Estimated by a model fitted to DFT

When ZrN (100)/XeIF7 (001) is calculated with estimated r2SCAN+rVV10 (remark: this method failed a lab check: work of separation), the work of separation is 1.3 J m-2. When NdSe2 (100)/Sr3Ti2O7 (001) is calculated with estimated r2SCAN+rVV10, the work of separation is 0.6 J m-2. We ran estimated r2SCAN+rVV10 on Fm-3m Pt(110) on P63/mmc TaS2(0001) and found that its work of separation is 2.2 J m-2. When Li (110)/HfO2 (010) (Pbca) is calculated with estimated r2SCAN+rVV10 (remark: this method failed a lab check: work of separation), the work of separation is 1.9 J m-2. When TiAl (001)/Cu3NbSe4 (100) is calculated with estimated r2SCAN+rVV10 (remark: this method failed a lab check: work of separation), the work of separation is 2.8 J m-2. When LaBi (100)/LuIr2 (100) is calculated with estimated r2SCAN+rVV10, the work of separation is 2.1 J m-2. When hexagonal YSi2 (11-20)/Ti2AlC (0001) is calculated with estimated r2SCAN+rVV10, the work of separation is 3.2 J m-2. We ran estimated r2SCAN+rVV10 on triclinic HfZrO4 (101) [baddeleyite (-101)]/MgF2 (100) and found that its work of separation is 1.1 J m-2. When PaN (100)/Ag2O (100) is calculated with estimated r2SCAN+rVV10 (remark: this method failed a lab check: work of separation), the work of separation is 4.6 J m-2. We ran estimated r2SCAN+rVV10 on the CrB-type VB (111)–Al (111) interface (remark: this method has passed no lab check, and failed one on pairs that react) and found that its work of separation is 3.5 J m-2. We ran estimated r2SCAN+rVV10 on Nb3Ge (111)/DyH2 (111) and found that its work of separation is 2.4 J m-2. When CoSi (110)/InGaSb2 (112) [zincblende (110)] is calculated with estimated r2SCAN+rVV10 (remark: this method failed a lab check: work of separation), the work of separation is 1.5 J m-2.